Estimated by a model fitted to DFT

α-Al2O3 [R-3c], complex of the O_i defect and Cd on the Al sublattice at nearest-neighbour separation
functional: ML-predicted HSE06
complex binding energy, Cd_Al(-1) + O_i(0) → Cd_Al–O_i(-1): 0.28 eV

wurtzite AlN [P63mc], aluminum vacancy beside potassium substituting for aluminum
functional: surrogate HSE06
remark: shallow levels aren't counted
thermodynamic -2/-3 level above the valence band: 3.21 eV

β-Si3N4 [P63/m], B_Si-S_N complex
functional: ML-estimated HSE06
remark: shallow levels aren't counted
location of ε(0/-2) above the valence band edge: 5.31 eV

monoclinic HfO2, nearest-neighbour pair of the Si-on-O substitution and one Sc atom in place of a host Hf atom
functional: ML-estimated HSE06
reaction energy gain for Sc_Hf(-1) + Si_O(-1) → Sc_Hf–Si_O(-2): 0.01 eV

2H-MoS2, single N interstitial in the first coordination shell of one Te atom in place of a host S atom
functional: ML-estimated HSE06
stabilization energy of the pair in Te_S(0) + N_i(-1) → Te_S–N_i(-1): -0.02 eV

3C-SiC, interstitial Ta [+5]
functional: surrogate r2SCAN
migration enthalpy: 3.3 eV

ceria (CeO2) [Fm-3m], Se on O's site next to interstitial vanadium (V, which isn't a vacancy)
functional: ML-HSE06
remark: shallow levels aren't counted
trap level Et − Ev (3+/2+): 2.41 eV

TaN, vacancy-mediated Pd_N (V_N partner), WC-type
functional: surrogate r2SCAN
long-range migration barrier: 4.77 eV

quartz (SiO2) [P3221], Be on Si's site next to Re on Si's site
functional: ML-HSE06
pair binding energy at total charge -2: 0.43 eV

zinc-blende AlAs, mobile interstitial Sb, q = +1
functional: ML-r2SCAN
migration barrier: 0.98 eV

bixbyite In2O3, Al_In-Se_O complex
functional: estimated HSE06
association energy for Al_In(0) + Se_O(+2) → Al_In–Se_O(+2): 0.8 eV

wurtzite BeO, Na-on-Be substitution next to substitutional As on the O site
functional: estimated HSE06
binding energy (positive if they attract) (As_O(+3) + Na_Be(0) → As_O–Na_Be(+3)): 3.79 eV

2H-WSe2 [P63/mmc], sodium at a tungsten site next to a vacancy on the selenium site
functional: estimated HSE06
remark: shallow levels aren't counted
ε(-1/-2) above the valence band maximum: 1.01 eV

crystalline InGaZnO4, with Ga and Zn ordered in rows, Ta on Zn's site next to a vacancy of O
functional: ML-predicted HSE06
association energy for Ta_Zn(+2) + v_O(0) → Ta_Zn–v_O(+2): 0.19 eV

silicon, substitutional molybdenum on the silicon sublattice paired with a Sn_Si substitution
functional: ML-HSE06
pair binding energy (Mo_Si(0) + Sn_Si(0) → Mo_Si–Sn_Si(0)): 0.09 eV

baddeleyite (ZrO2), indium in place of one zirconium atom next to a zinc atom occupying a zirconium site
functional: estimated HSE06
remark: shallow levels aren't counted
transition level above valence band (0/-1): 0.94 eV

cubic Y2O3, Sn at a site normally held by Y in the first coordination shell of the Na_i defect
functional: ML-estimated HSE06
complex binding energy, Sn_Y(-1) + Na_i(+1) → Sn_Y–Na_i(0): 0.59 eV

rutile SnO2 [P42/mnm], nearest-neighbor pair of interstitial Cu and a V_O vacancy
functional: surrogate HSE06
remark: shallow levels aren't counted
transition level for +4/+3 relative to the VBM: 0.68 eV

SiGe, ordered as zinc blende (the real alloy is random), one Na atom in an interstitial position and an interstitial Fe atom side by side
functional: surrogate HSE06
binding energy of the pair in charge state +2: -0.14 eV

La2O3 [P-3m1], interstitially diffusing Pd in charge state 0, hexagonal
functional: surrogate r2SCAN
hopping barrier for long-range diffusion: 0.74 eV

Si2N2O [Cmc21], interstitial Zr atoms [+4], orthorhombic
functional: ML-estimated r2SCAN
migration barrier: 1.49 eV

HfZrO4 [Pc], complex of beryllium replacing a zirconium atom and lithium substituting for zirconium, an ordered alloy
functional: surrogate HSE06
remark: shallow levels aren't counted
energy of the -1/-2 transition below the conduction band bottom: 3.93 eV

LiTaO3 [R3c], As on interstitial sites in charge state -1, rhombohedral
functional: ML-predicted r2SCAN
long-range migration barrier: 0.67 eV

InGaAs2, F(i) in charge state +1, ordered zinc-blende
functional: ML-estimated r2SCAN
diffusion barrier: 1.08 eV

cubic Sc2O3 [Ia-3], Cl interstitial beside Ti in place of one Sc atom
functional: surrogate HSE06
binding energy for Ti_Sc(0) + Cl_i(-1) → Ti_Sc–Cl_i(-1): 0.61 eV

rock-salt MgO, Zr occupying one Mg site and an empty Mg lattice site on neighbouring sites
functional: ML-predicted HSE06
binding energy associated with Zr_Mg(+2) + v_Mg(-1) → Zr_Mg–v_Mg(+1): 1.36 eV

diamond, complex of an interstitial Cl atom and P occupying one C site at nearest-neighbour separation
functional: ML-HSE06
remark: shallow levels aren't counted
+2/+1 thermodynamic level (from VBM): 1.68 eV

α-GaN, complex of antimony in place of one gallium atom and a gallium atom at an interstitial site
functional: ML-estimated HSE06
remark: shallow levels aren't counted
(+3/+2) level measured from the valence band maximum: 2.52 eV

β-Ga2O3 [C2/m], Ta in place of one Ga atom next to Zr substituting for Ga
functional: ML-estimated HSE06
remark: shallow levels aren't counted
energy of the +2/+1 transition above the valence band top: 3.4 eV

zircon, ZrSiO4, Sc substituting for Zr paired with a F atom at an interstitial site
functional: ML-estimated HSE06
remark: shallow levels aren't counted
position of the +1/0 level above the VBM: 0.28 eV

α-quartz GeO2 [P3121], nearest-neighbour configuration of the V_O defect and Lu occupying one Ge site
functional: estimated HSE06
remark: shallow levels aren't counted
ε(+1/-1) − E_V: 3.69 eV

diamond-cubic Ge [Fd-3m], substitutional Sn on the Ge site immediately neighbouring the Zn-on-Ge substitution
functional: ML-HSE06
remark: shallow levels aren't counted
ε(-1/-2) − E_V: 0.18 eV